Properties predicted by machine learning for possibly hypothetical materials (not simulated directly).

| compound | symmetry | method | result |
|---|---|---|---|
| triclinic LiCu4O8 | P-1 | ML-HSE06 | estimated minimum vertical gap between the valence and conduction bands 1.57 eV |
| monoclinic C13H10Cl2N2O | C2/c | ML-r²SCAN + spin-orbit coupling | valence-band spin splitting Δv 0.00 meV |
| tetragonal Co5ScAl4 | P4/mmm | ML-r2SCAN | calculated density 6.09 g/cm^3 |
| orthorhombic Fr2Ga3 | Fmmm | ML-r²SCAN+rVV10 and r²SCAN | ΣI_IR 336 km/mol |